Rough figures, taken from calculations and perturbed at random

HfZrO4 (Pc), nearest-neighbor pair of N at an O site and substitutional F on the O sublattice, an ordered alloy | approximate HSE06 (remark: the host may rearrange around F_O–N_O(+6); F_O–N_O(+6) may not be converged) | CBM-referenced depth of ε(+6/+4) 4.57 eV
hexagonal La2O3, vacant La site beside Si at a La site | approximate HSE06 (remark: the host may rearrange around Si_La–v_La(-4); Si_La–v_La(-4) may not be converged; Si_La–v_La can rearrange into a lower defect) | depth of the -2/-4 level below the CBM 0.94 eV